Surrogate-model predictions

1. MgO in Fm-3m, Ni on Mg's site next to interstitial H: estimated HSE06 hybrid DFT binding energy (positive if they attract) (Ni_Mg(+1) + H_i(+1) → Ni_Mg–H_i(+2)) -0.23 eV
2. cubic diamond (carbon), complex of interstitial Mn and a C interstitial: ML-HSE06 hybrid DFT binding energy (positive if they attract) (C_i(-1) + Mn_i(0) → C_i–Mn_i(-1)) 5.69 eV